Estimates for ideal, clean interfaces

- Pm-3m FeCo (110) covered by Fm-3m NiSi2 (110): ML-predicted r²SCAN+rVV10 work of interfacial separation 4.01 J/m^2
- Im-3 IrAs3(110) on F-43m TiCoSb(110): ML-predicted r²SCAN+rVV10 work of interfacial separation 2.79 J/m^2
- Pbcn AlTaO4(010) on R-3c FeBO3(10-11): ML-predicted r²SCAN+rVV10 work of interfacial separation 1.63 J/m^2
- Pm-3m Ni3Ge(111) on Im-3m V(110): ML-predicted r²SCAN+rVV10 work of interfacial separation 4.86 J/m^2
- P6/mmm VB2 (10-12) covered by Pm-3m Ti3AlN (110): ML-predicted r²SCAN+rVV10 work of interfacial separation 5.11 J/m^2
- Pm-3m PrHg (110) covered by Fd-3m LuIr2 (100): ML-predicted r²SCAN+rVV10 work of interfacial separation 3.15 J/m^2
- Cmcm YSi (010) covered by P63/mmc NiSb (10-11): ML-predicted r²SCAN+rVV10 work of interfacial separation 3.13 J/m^2
- Fddd SrN6 (011) covered by Pnma LaYO3 (100): ML-predicted r²SCAN+rVV10 work of interfacial separation 1.08 J/m^2
- P-62m Pd2Si (0001) covered by P4/mmm NbIr (101): ML-predicted r²SCAN+rVV10 work of interfacial separation 3.59 J/m^2
- Fm-3m PrH2 (110) covered by P6/mmm SrPd5 (0001): ML-predicted r²SCAN+rVV10 work of interfacial separation 2.89 J/m^2
- Fm-3m Co (100) covered by P42/n Zr3Si (100): ML-predicted r²SCAN+rVV10 work of interfacial separation 4.11 J/m^2
- Pm-3m SrMg (100) covered by Fm-3m TaN (100): ML-predicted r²SCAN+rVV10 work of interfacial separation 1.73 J/m^2